Machine-learning estimates, not calculations

Calculations on Fm-3m YH2(110) on P4/nmm ZrS(001) with ML-estimated r2SCAN+rVV10 yield a work of separation of 1.35 J/m^2. With ML-estimated r2SCAN+rVV10, we obtain for an Ag3Sn (100)/PrB6 (111) stack a work of separation of 1.28 J/m^2. With ML-estimated r2SCAN+rVV10, we obtain for Be(0001) on Si3N4(10−10) (β-silicon nitride structure) (remark: this method failed its lab check) a work of separation of 2.07 J/m^2. With ML-estimated r2SCAN+rVV10, we obtain for a CuGaS2 (101)/InGaP2 (112) [zincblende (110)] stack a work of separation of 0.97 J/m^2. Calculations on Pm-3m FeCo(110) on I4/mmm TaNi2(110) with ML-estimated r2SCAN+rVV10 yield a work of separation of 4.67 J/m^2. Calculations on a HoMg (100)/NdOBr (001) stack with ML-estimated r2SCAN+rVV10 (remark: this method failed a lab check: work of separation) yield a work of separation of 0.63 J/m^2. Calculations on a CuSe2 (010)/HgF2 (111) stack with ML-estimated r2SCAN+rVV10 (remark: this method failed a lab check: work of separation) yield a work of separation of 0.74 J/m^2. Calculations on a MoN (11-20)/Hf (0001) stack with ML-estimated r2SCAN+rVV10 yield a work of separation of 4.85 J/m^2. With ML-estimated r2SCAN+rVV10, we obtain for a ScPd3 (110)/Bi (01-12) stack a work of separation of 2.19 J/m^2. Calculations on a LaYO3 (001)/Na3OCl (110) stack with ML-estimated r2SCAN+rVV10 yield a work of separation of 1.24 J/m^2. Calculations on a TiSe2 (0001)/YH2 (111) stack with ML-estimated r2SCAN+rVV10 yield a work of separation of 2.06 J/m^2. With ML-estimated r2SCAN+rVV10, we obtain for a PtSn (10-10)/SrSnO3 (001) stack (remark: this method failed a lab check: work of separation) a work of separation of 1.33 J/m^2. Calculations on a Ta5Ge3 (110)/InTaO4 (010) stack with ML-estimated r2SCAN+rVV10 (remark: this method failed a lab check: work of separation) yield a work of separation of 2.65 J/m^2. Calculations on Fm-3m LiBr(100) on R-3m RbSmS2(11-20) with ML-estimated r2SCAN+rVV10 yield a work of separation of 0.41 J/m^2. With ML-estimated r2SCAN+rVV10, we obtain for a TaB (111)/δ-NbN (100) stack a work of separation of 3.24 J/m^2. With ML-estimated r2SCAN+rVV10, we obtain for a MnGa (001)/Ta2N (11-2-1) stack a work of separation of 4.01 J/m^2.